Estimates for ideal, clean interfaces

Q: What does ML-predicted r²SCAN+rVV10 give for hexaindium heptasulfide (001)/SrMg2N2(10-11)?
A: The work of separation is 0.5 J/m².

Task: estimate the ML-predicted r²SCAN+rVV10 result for distrontium silicide (001)/yttrium tantalate (001).
Answer: work of separation 1 J/m²

Task: estimate the ML-predicted r²SCAN+rVV10 result for zinc chloride (010)/KGa3(112).
Answer: work of separation 0.8 J/m²

Task: estimate the ML-predicted r²SCAN+rVV10 result for I4/mmm La2BiO2(101) on Fm-3m Ir(100).
Answer: work of separation 2.7 J/m²

Task: estimate the ML-predicted r²SCAN+rVV10 result for scandium trialuminide (100)/PdHg(101).
Answer: work of separation 2.8 J/m²

Task: estimate the ML-predicted r²SCAN+rVV10 result for ytterbium disilicide (10-11)/silver(111).
Answer: work of separation 1.7 J/m²

Q: What does ML-predicted r²SCAN+rVV10 give for scandium digermanide (010)/Mo3Ga(100)?
A: The work of separation is 3.8 J/m².

Q: What does ML-predicted r²SCAN+rVV10 give for nickel monoaluminide (110)/V3Sb(110)?
A: The work of separation is 4.4 J/m².